Values estimated by a neural network for materials that may not exist (not simulated directly):

* Rb₂TeCl₆ (100)/KO (110): ML-r²SCAN+rVV10 with HSE06 band edges valence band discontinuity ΔE_v (positive if higher in Rb₂TeCl₆) -1.51 eV